# Approximate values from a learned model for possibly hypothetical materials

ML-r²SCAN+rVV10 with HSE06 band edges run on AgInTe2 [I-42d], Va_Ag (remark: further charges may be stable) finished: (0/−) defect level above the top of the valence band = 0.04 eV
ML-r2SCAN run on Sr7Si14Ge15Ir [P4/nmm], (001) slab finished: surface energy = 0.75 J/m^2
ML-HSE06 run on non-crystalline La-Si-Ta-O-N (cation ratio La:Si:Ta = 41:39:20, N/(N+O) = 0.39) (remark: a learned potential made the glass) finished: predicted bandgap with tail states = 3.80 eV
ML-r²SCAN+rVV10 run on Al-terminated 211 MAX-type V2AlC (0001)–Ca (001) interface (remark: this method failed a lab check) finished: work of interfacial separation per unit area = 1.57 J/m^2